Estimates for ideal, clean interfaces

* CuSe<sub>2</sub> (010) on a Ni<sub>3</sub>Sn<sub>4</sub> (100) substrate: ML-r²SCAN+rVV10 work of separation 1.8 J/m²
* TiO<sub>2</sub> (101) (P4<sub>2</sub>/mnm) on an InPS<sub>4</sub> (100) substrate: ML-r²SCAN+rVV10 work of separation 0.4 J/m²
* HoTl (110) on a Ni (111) substrate: ML-r²SCAN+rVV10 work of separation 3.2 J/m²
* Al (111)/zircon-structured ZrSiO<sub>4</sub> (101) interface: ML-r²SCAN+rVV10 (remark: this method failed a lab check: a work of adhesion's change between two substrates) work of separation 1.2 J/m²
* tetragonal YSi<sub>2</sub> (103) on a Ca<sub>3</sub>Ti<sub>2</sub>O<sub>7</sub> (100) substrate: ML-r²SCAN+rVV10 (remark: this method failed a lab check: work of separation) work of separation 0.9 J/m²
* SiS<sub>2</sub> (010) on a La<sub>2</sub>Si<sub>2</sub>O<sub>7</sub> (011) substrate: ML-r²SCAN+rVV10 work of separation 0.3 J/m²
* Fe<sub>2</sub>B (101) on a tetragonal MoO<sub>2</sub> (100) substrate: ML-r²SCAN+rVV10 work of separation 1.8 J/m²
* Ir (100) on a Ti (0001) substrate: ML-r²SCAN+rVV10 work of separation 7.2 J/m²
* LaNi<sub>2</sub> (110) on a Cu<sub>2</sub>GeTe<sub>3</sub> (010) substrate: ML-r²SCAN+rVV10 work of separation 2.4 J/m²
* CoSn<sub>2</sub> (100) on a ZrTe (10-10) substrate: ML-r²SCAN+rVV10 work of separation 0.6 J/m²
* Fm-3m Cu(110) on P63/mmc RhTe(10-10): ML-r²SCAN+rVV10 work of separation 1.6 J/m²
* Hf(0001) on Al2SiO5(001) (andalusite structure): ML-r²SCAN+rVV10 (remark: this method failed a lab check: a work of adhesion's change between two substrates) work of separation 2 J/m²
* LaSe (100) on a ThRh<sub>3</sub> (111) substrate: ML-r²SCAN+rVV10 work of separation 2.2 J/m²
* TaAs<sub>2</sub> (10-1) on a Mg (0001) substrate: ML-r²SCAN+rVV10 work of separation 1.4 J/m²
* YSi (001) on an Au (110) substrate: ML-r²SCAN+rVV10 work of separation 2.9 J/m²
* P4/mmm TiAlN2(001) [rock salt (100)] on P213 FeSi(100): ML-r²SCAN+rVV10 (remark: this method failed a lab check: work of separation) work of separation 3.8 J/m²
* SrS (100) on a ZnGa<sub>2</sub>O<sub>4</sub> (100) substrate: ML-r²SCAN+rVV10 work of separation 1.2 J/m²
* PdAs<sub>2</sub> (110) on a Sc<sub>3</sub>InN (110) substrate: ML-r²SCAN+rVV10 work of separation 2.8 J/m²
* Pd<sub>4</sub>Se (100) on a MgMoN<sub>2</sub> (10-10) substrate: ML-r²SCAN+rVV10 (remark: this method failed a lab check: work of separation) work of separation 2.3 J/m²
* Li (111) on a LiCl (100) substrate: ML-r²SCAN+rVV10 (remark: this method failed a lab check: work of separation) work of separation 0.3 J/m²
* CuZn (110)/rock salt-structured TaC (001) interface: ML-r²SCAN+rVV10 (remark: this method has passed no lab check, and failed one on pairs that react) work of separation 2 J/m²
* hexagonal NbN (10-11) on a KLuS<sub>2</sub> (10-14) substrate: ML-r²SCAN+rVV10 (remark: this method failed a lab check: work of separation) work of separation 1.8 J/m²
* Au (110) on a PtCoO<sub>2</sub> (0001) substrate: ML-r²SCAN+rVV10 work of separation 3.7 J/m²
* ZrTe<sub>5</sub> (010) on a CaAgP (10-10) substrate: ML-r²SCAN+rVV10 (remark: this method failed a lab check: work of separation) work of separation 0.8 J/m²